{"compound": "amorphous C55H39Ta6 (2.459 g/cc)", "method": "ML-r²SCAN+rVV10", "remark": "a learned potential made the glass", "formation energy [eV/atom]": 0.25}